However they are worded, all statements below give machine-learned estimates of the named method's results, not calculations or measurements. Some random noise has been added.

We report the surrogate HSE06 Eb (> 0 is attractive) for neutral pair from neutral constituents for the N–Cu complex (N(O)–Cu(i)) in HfO2 (Pca2_1) as 3.9 eV.
The surrogate HSE06 value of the binding energy (positive if they attract) (between neutral defects) for Mn_i-N_O in rutile SnO2 is 2.9 eV.
Our surrogate HSE06 estimate of the binding energy of the complex (energy released on pairing) for neutral defects for H at the O position neighboring Sb at the Y position in C-type yttrium oxide is about 3.72 eV.
Within surrogate HSE06, the binding energy (positive if they attract) (between neutral defects) for a S<sub>N</sub>-V<sub>Si</sub> pair in β-Si<sub>3</sub>N<sub>4</sub> (P6<sub>3</sub>/m) comes to about 7.5 eV.
Within surrogate HSE06, the binding energy of the complex (neutral defects, positive = bound) for Se on O's site next to Te on O's site in monoclinic HfO2 (P21/c) comes to 0.95 eV.
If you need the binding energy (positive if they attract) (between neutral defects) for the Be–H complex (Be_Hf–H_O) in ferroelectric orthorhombic hafnium(IV) oxide, surrogate HSE06 gives 1.6 eV.
Here the binding energy (positive if they attract) (between neutral defects) for a Cl–N defect pair (Cl_i–N_i) in zincblende zinc sulfide is given by surrogate HSE06 as about 2.1 eV.
Based on surrogate HSE06, the association energy (isolated defects minus complex) for neutral pair from neutral constituents for Hf on Ti's site next to Te on O's site in anatase TiO2 (I41/amd) is estimated at -0.1 eV.
